A fitted model's guesses for materials that may not exist (not simulated directly):

cubic ZrC(100)/cubic VFeSb(100) contact by ML-r2SCAN+rVV10 with HSE06 band edges (remark: this method failed a lab check) -> n-type SBH 0.73 eV